Estimated by a model fitted to DFT

crystal, method, remark, interfacial work of separation [J/m2]
SrSi₆N₈(100) [Imm2] grown on ZnSb₂O₆(100) [P4₂/mnm], surrogate r2SCAN+rVV10, -, 3.9
RbCaF₃(110) [Pm3̄m] grown on Rb₂PtS₂(011) [Immm], surrogate r2SCAN+rVV10, -, 0.5
Ba₃In₂O₆(001) [I4/mmm] grown on TiCoSb(100) [F4̄3m], surrogate r2SCAN+rVV10, -, 1.4
Pnma Mg2SiO4(101) on Pnma Li3PO4(101), surrogate r2SCAN+rVV10, -, 1.7
Immm V3B4(001) on I4/mmm Sr4As2O(001), surrogate r2SCAN+rVV10, this method failed a lab check: work of separation, 1.3
C2/m Ti8Se3(001) on R-3m SrCN2(01-12), surrogate r2SCAN+rVV10, this method failed a lab check: work of separation, 1.1
Pt₂Ge(101̄1) [P6̄2m] grown on P(010) [Cmce], surrogate r2SCAN+rVV10, this method failed a lab check: work of separation, 1.5
LaSn₃(111) [Pm3̄m] grown on Nb₃Se₄(112̄0) [P6₃/m], surrogate r2SCAN+rVV10, -, 0.9
Co₂FeAl(110) [Fm3̄m] grown on Ba₂ZnAs₂(010) [Ibam], surrogate r2SCAN+rVV10, this method failed a lab check: work of separation, 1.2
Fe(110) coating on MoN-terminated δ-MoN-type MoN(112̄0), surrogate r2SCAN+rVV10, "this method has passed no lab check, and failed one on pairs that react", 3.8
YCo₅(112̄1) [P6/mmm] grown on Cr₃C₂(001) [Pnma], surrogate r2SCAN+rVV10, -, 4.1
Fm-3m LaTe(100) on Pm-3m HoHg(111), surrogate r2SCAN+rVV10, -, 1.4
P63/mmc Cd(0001) on I4/mmm Bi2O2Te(112), surrogate r2SCAN+rVV10, this method failed a lab check: work of separation, 0.7
YPt₂(110) [Fd3̄m] grown on LuPd(110) [Pm3̄m], surrogate r2SCAN+rVV10, -, 3.2
P63/mmc RhTe(10-11) on R-3m NaHoS2(10-11), surrogate r2SCAN+rVV10, this method failed a lab check: work of separation, 1.1
Ba(110) coating on wurtzite-type ZnO(101̄0), surrogate r2SCAN+rVV10, this method failed a lab check: a work of adhesion's change between two substrates, 1.5
Hf₃Al₃C₅(0001) [P6₃/mmc] grown on LaH₂(111) [Fm3̄m], surrogate r2SCAN+rVV10, -, 1.9
Cmcm Zr3AlN(021) on I4/mmm Pt2Si(101), surrogate r2SCAN+rVV10, -, 3.9
IrO₂(100) [P4₂/mnm] grown on NaI(110) [Fm3̄m], surrogate r2SCAN+rVV10, this method failed a lab check: work of separation, 1.1
P-3m1 Pd3P2S8(0001) on R-3m KYS2(0001), surrogate r2SCAN+rVV10, -, 0.3
Mg₃BN₃(101̄0) [P6₃/mmc] grown on ZrO₂(100) [P4₂/nmc], surrogate r2SCAN+rVV10, -, 1.9
YRh₂(100) [Fd3̄m] grown on ScPt₃(110) [Pm3̄m], surrogate r2SCAN+rVV10, -, 4.2
PaN(100) [Fm3̄m] grown on Ag₂BaGeS₄(001) [I4̄2m], surrogate r2SCAN+rVV10, this method failed a lab check: work of separation, 1.7
Cmcm ScSi(001) on P4/mmm FePt(100), surrogate r2SCAN+rVV10, -, 4